crystal; symmetry; case; method; remark; result
Zr2AlC; P63/mmc; -; ML-GGA-PBEsol; -; resistivity at 300 K 18.1 μΩ cm
Li3B3O4(OH)4; Cc; -; ML-r²SCAN; without LO-TO splitting; top optical phonon 3670 cm⁻¹
zirconium; P63/mmc; dilute limit of Pt doping; ML-r²SCAN; -; heat of solution from its element -1.28 eV
(001)-oriented AgBi10Te2Pt4 surface; P21; -; ML-r2SCAN+rVV10; -; work function 4.36 eV
Ta2MnH6; Fm-3m; (331) surface; ML-r²SCAN; -; work function 4.08 eV
(001)-oriented Mn5Bi4 surface; I4/m; -; ML-r²SCAN; -; work function 4.23 eV
OsRh/amorphous Al2O3; -; -; ML-r²SCAN; "a learned potential made the glass; this method failed a lab check"; effective work function 4.72 eV
(102)-oriented YScTa2Ge2 surface; P4mm; -; ML-GGA-PBEsol; -; work function 3.81 eV
Ba4CoNi3F16; P1; -; ML-HSE; -; predicted band gap 5.09 eV
AuSr/amorphous ZrO2; -; -; ML-r²SCAN; a learned potential made the glass; unrelaxed work of separation 2.17 J/m²
InZr3N5; Pmma; -; ML-r²SCAN; without LO-TO splitting; top optical phonon 745 cm⁻¹
Dy2O; P4/mmm; -; ML-r²SCAN; -; resistivity at 300 K 57 μΩ cm
La2AlN3; C2/c; vacant nitrogen site; ML-r2SCAN with HSE06 band edges; further charges may be stable; transition level above valence band (+1/0) 2.59 eV
amorphous Si79Y21 oxide; -; -; ML-r2SCAN with HSE06's shift; "a learned potential made the glass; this method failed a lab check"; predicted Tauc gap 6.65 eV
TlGd(SO4)2; P-3m1; -; ML-r²SCAN; -; hole mass 6.3 m_e
Zn3InNO3; R3m; -; ML-HSE; -; predicted band gap 1.45 eV
(0001)-oriented MgTi4C3N2 surface; R-3m; -; ML-r²SCAN; -; surface energy 2.58 J/m²
Th3P2; P-3m1; -; ML-GGA-PBEsol; -; resistivity at 300 K 34.1 μΩ cm
NaTaO3; Pnma; -; ML-B3LYP; -; electronic permittivity 4.34
CaCrP4O12; C2/c; (11-1) surface; ML-r2SCAN+U; -; ionization potential 5.45 eV
Fm-3m PbF2(110) on Cmc21 BaZnF4(010); -; -; ML-r2SCAN+rVV10 with HSE06 band edges; -; valence offset (film less substrate) 1.69 eV
Cs3SmSb2; Ima2; -; ML-HSE; 4f levels left out; predicted band gap 1.44 eV
LiSnB6; Cmce; -; ML-r2SCAN, without spin-orbit coupling, over all directions; -; mean electron mass 0.50 electron masses
TiZnCrRh; I4/mmm; -; ML-r²SCAN; -; predicted band gap 0.00 eV